triclinic LuVRh2SbAs (space group P-1, triclinic)
functional: ML-DFT-r2SCAN
ΔHf: -0.82 eV/atom

monoclinic NaTc3As2 (space group C2/m, monoclinic)
functional: ML-DFT-r2SCAN
ΔHf: -0.28 eV/atom